Rough figures, taken from calculations and perturbed at random.

The energy at the top of the highest solute-atom jump that approximate DFT-HSE06 assigns to diffusion of Si-site B via Si vacancies in 4H-CSi (neutral, unpaired electrons: 1) is 6.41 eV.
The predicted energy at the top of the highest solute-atom jump for N migration by the vacancy mechanism in Al2O3 (C2/m, θ-phase, on O's site, paired with a vacancy of O, charge -1) (remark: At the highest saddle the closed shell isn't the lowest electronic state), using approximate DFT-HSE06, is 4.1 eV.
For diffusion of Ni-site Ga via Ni vacancies in fcc Ni, approximate DFT-r2SCAN gives the energy at the top of the highest solute-atom jump as 0.74 eV.
Method: approximate DFT-r2SCAN; property: energy at the top of the highest solute-atom jump; structure: Ge migration by the vacancy mechanism in GaN (P63mc, wurtzite, on Ga's site, paired with a vacancy of Ga, charge -2); value: about 2.02 eV.
Applied to diffusion of N-site O via N vacancies in zinc-blende BN (+2 charge state) (remark: The guest and the vacancy have formal charges of one sign, so they may repel, and be kept together only by the definition), approximate DFT-r2SCAN gives the energy at the top of the highest solute-atom jump as about 5.6 eV.
The short answer is that the approximate DFT-HSE06 energy at the top of the highest solute-atom jump for diffusion of Ga-site Zn via Ga vacancies in zinc-blende GaSb (-4 charge state) (remark: The guest and the vacancy have formal charges of one sign, so they may repel, and be kept together only by the definition) is 1.6 eV.
What does approximate DFT-r2SCAN give for the energy at the top of the highest solute-atom jump of diffusion of O-site N via O vacancies in α-quartz GeO2 (-1 charge state) (remark: At the highest saddle the closed shell isn't the lowest electronic state)? 2.52 eV.
The short answer is that the approximate DFT-r2SCAN energy at the top of the highest solute-atom jump for diffusion of Ni-site Ti via Ni vacancies in orthorhombic NiSi (remark: The lowest form has the vacancy as far from the guest as the definition allows, so they may repel, and be kept together only by the definition) is 1.40 eV.
Within approximate DFT-HSE06, the energy at the top of the highest solute-atom jump for Se migration by the vacancy mechanism in SiC (P63mc, 4H, on Si's site, paired with a vacancy of Si, charge +1, unpaired electrons: 1) comes to 6.66 eV.
Approximate DFT-r2SCAN energy at the top of the highest solute-atom jump for diffusion of O-site N via O vacancies in hexagonal La2O3 (-1 charge state) (remark: At the highest saddle the closed shell isn't the lowest electronic state): 1.7 eV.
When diffusion of Ni-site Ta via Ni vacancies in fcc Ni is treated with approximate DFT-r2SCAN, the energy at the top of the highest solute-atom jump is 0.8 eV.
Going by approximate DFT-HSE06, the energy at the top of the highest solute-atom jump for Sc migration by the vacancy mechanism in HfO2 (P21/c, monoclinic, on Hf's site, paired with a vacancy of Hf, charge -5) (remark: The guest and the vacancy have formal charges of one sign, so they may repel, and be kept together only by the definition) should be 2.39 eV.
The approximate DFT-HSE06 value of the energy at the top of the highest solute-atom jump for diffusion of Cd-site Mg via Cd vacancies in zinc-blende CdTe (-2 charge state) is 0.85 eV.
With approximate DFT-r2SCAN, the energy at the top of the highest solute-atom jump for diffusion of Cd-site Al via Cd vacancies in zinc-blende CdTe (-1 charge state) is about 1.78 eV.
